1. trigonal TiNb$_3$C$_2$As$_2$ (space group P3m1): ML-r²SCAN orientation-averaged linear expansion coefficient α(300 K) 7 ×10⁻⁶ K⁻¹
2. rhombohedral LaCuGeRu$_8$ (space group R3c): ML-r²SCAN orientation-averaged linear expansion coefficient α(300 K) 8 ×10⁻⁶ K⁻¹
3. monoclinic ZrCr$_3$Ge$_2$ (zirconium chromium germanide) (space group Cm): ML-r²SCAN, quasi-harmonic to first order direction-averaged linear expansion coefficient α$_L$(300 K) computed with the r2SCAN functional 12 ×10⁻⁶ K⁻¹
4. triclinic Cr$_2$OF$_5$ (space group P1): ML-r²SCAN, quasi-harmonic to first order direction-averaged linear expansion coefficient α$_L$(300 K) computed with the r2SCAN functional 16 ×10⁻⁶ K⁻¹